Surrogate-model predictions

A P–Zn defect pair (P_Si–Zn_Si) in 4H-SiC was studied in surrogate HSE06, where its pair binding energy (P_Si^{1+} + Zn_Si^{1-} → (P_Si–Zn_Si)^{0}, positive = bound) equals 0.62 eV.

Within ML-predicted HSE06, a Ga–Ti defect pair (Ga_Mo–Ti_Mo) in 2H-MoS2 is found to have a pair binding energy (neutral defects, positive = bound) of 0.27 eV.